Estimated by a model fitted to DFT

estimated HSE06 predicts that the first-neighbour pair formed by C occupying one B site and Ca on the B sublattice in bulk hexagonal BN (remark: shallow levels aren't counted) has a transition level below conduction band (+1/0) of 4.3 eV.
ML-predicted HSE06 predicts that the nearest-neighbour pair of the H interstitial and P occupying one Ga site in beta-Ga2O3 (C2/m) (remark: shallow levels aren't counted) has a distance of the +3/+1 level below the conduction band of 1.14 eV.
surrogate HSE06 gives substitutional Hf on the Al sublattice next to W at an Al site in θ-Al2O3 (remark: shallow levels aren't counted) a distance of the +4/+3 level below the conduction band of 5.37 eV.
surrogate HSE06 predicts that a nearest-neighbor pair of a F_i interstitial and a carbon interstitial in hexagonal GeO2 (remark: shallow levels aren't counted) has a +1/0 level below the conduction band minimum of 1.33 eV.